Rough figures, taken from calculations and perturbed at random.

Our approximate HSE estimate of the acceptor level (0/-1) above Ev for the Ge-S pair (GeSi–SO) in α-quartz SiO₂ is about 6.9 eV.
Checked the approximate r²SCAN double acceptor level (-1/-2) above Ev for the Sn-vacancy pair (SnGa–VGa) in cubic GaAs (remark: Sn_Ga–v_Ga can rearrange into a lower defect) and got about -0.03 eV.
With the approximate HSE functional, the acceptor level (0/-1) above Ev for the Si-vacancy pair (SiB–VB) in BN (F-43m) works out to about 2.54 eV.
The approximate PBE0 prediction for the double donor level (+2/+1) above Ev of the S-N pair (S_{N}–Nᵢ) in wurtzite AlN (remark: the host may rearrange around S_N–N_i(+2)) is 1.58 eV.
